{"compound": "CaV3O6", "space_group": "C2/m", "method": "ML-r2SCAN", "transverse sound speed [km/s]": 3.91}
{"compound": "tetragonal Ga4Zn2Al5Sc4", "space_group": "I-4m2", "method": "ML-r2SCAN", "transverse sound speed [km/s]": 3.64}
{"compound": "triclinic Bi4Mn2Cs4Te5Se5", "space_group": "P-1", "method": "ML-r²SCAN+rVV10", "transverse sound speed [km/s]": 1.45}
{"compound": "BaAg6Al4", "space_group": "P-42m", "method": "ML-r2SCAN", "transverse sound speed [km/s]": 1.95}
{"compound": "tetragonal RuIrZn12Mn5Sc5", "space_group": "P4/mmm", "method": "ML-r2SCAN", "transverse sound speed [km/s]": 2.76}
{"compound": "tetragonal Bi3Na2Ba14TeO4", "space_group": "I4/mmm", "method": "ML-r²SCAN+rVV10", "transverse sound speed [km/s]": 1.74}
{"compound": "tetragonal Mg2Pd9V", "space_group": "P4/mmm", "method": "ML-r2SCAN", "transverse sound speed [km/s]": 2.37}
{"compound": "trigonal C2NbO6", "space_group": "P-31m", "method": "ML-r²SCAN+U", "transverse sound speed [km/s]": 3.13}
{"compound": "orthorhombic MnNiSc2Ge4", "space_group": "Amm2", "method": "ML-r2SCAN", "transverse sound speed [km/s]": 2.88}
{"compound": "orthorhombic In2NiMg", "space_group": "Cmcm", "method": "ML-r2SCAN", "transverse sound speed [km/s]": 2.15}
{"compound": "trigonal Ga7Ni5", "space_group": "P-3m1", "method": "ML-r2SCAN", "transverse sound speed [km/s]": 3.01}
{"compound": "monoclinic Hf2Ga2O7", "space_group": "C2/m", "method": "ML-r2SCAN", "transverse sound speed [km/s]": 2.62}
{"compound": "orthorhombic Pt2LaSi2", "space_group": "Amm2", "method": "ML-r2SCAN", "transverse sound speed [km/s]": 2.32}
{"compound": "tetragonal Bi12Ni4Nd", "space_group": "P42/mnm", "method": "ML-r2SCAN", "transverse sound speed [km/s]": 1.41}
{"compound": "Ni2CuLi", "space_group": "P4/mmm", "method": "ML-r2SCAN", "transverse sound speed [km/s]": 2.92}
{"compound": "orthorhombic MnMoZr", "space_group": "Imma", "method": "ML-r2SCAN", "transverse sound speed [km/s]": 2.83}